Estimates, from a fitted model

ML-estimated bandgap [electronvolts]
CuEr2F12Rb4, 4.2
Li0.95K0.05NbAs0.0076O3, 3.7
Bi2In3STe, 0.32
NiSiF6 (nickel hexafluorosilicate), 6.0
K9Dy3Al2Te2I32, 1.9
HfS1.85Te0.15, 1.2
BKTe2, 2.0
Ca2Se4Si, 2.8